Surrogate-model predictions

Task: estimate the ML-predicted r2SCAN+rVV10 result for TaB(101) with a Sb(0001) overlayer (remark: this method has passed no lab check, and failed one on pairs that react).
Answer: ideal work of separation 1.55 J/m²